ML-r2SCAN meta-GGA predicts that ScTi3Re2C6 [R-3m] has a shear modulus of 197 GPa.

ML-r2SCAN meta-GGA predicts that the (010) Gd₄Zr₃O₁₂ surface [P-1] (from the bulk band edges) has an IP of 6.11 eV.